Compound  Space group  Method  Bulk modulus [GPa]
Ga8As4Se9  Pnma  ML-r2SCAN+rVV10  32.9
Co2Pd2Pt5  I4/mmm  ML-r2SCAN meta-GGA  229